Approximate values from a learned model for materials that may not exist (not calculations):

When Sr5Si3 on BP(001) is calculated with ML-r2SCAN, the interfacial energy γ is 0.0 J m-2. We ran ML-r2SCAN on the (001) surface plane of CrNpSe4 [#10] (from the bulk band edges) and found that its ionization potential (IP) is 5.9 eV. When P solute in Ru at 800 K is calculated with ML-r2SCAN, the grain boundary segregation free energy is -1.4 eV. We ran ML-r2SCAN+U and HSE06 on GeBaO4 [Cmmm] and found that its optical dielectric constant is 3.4. When NbS2Cl2 [C2/m] is calculated with ML-r2SCAN+rVV10, the bulk modulus is 30 GPa. When the (010) surface plane of Mn2PdTcO6 [#7] is calculated with ML-r2SCAN+U, the γ_surf is 1.2 J m-2. When a BaIr gate on a-ZrO2 is calculated with ML-r2SCAN (remark: a learned potential made the glass; this method failed a lab check), the effective work function is 3.6 eV. We ran ML-r2SCAN on Hf on top of BeTe(110) and found that its interfacial energy γ is 0.3 J m-2.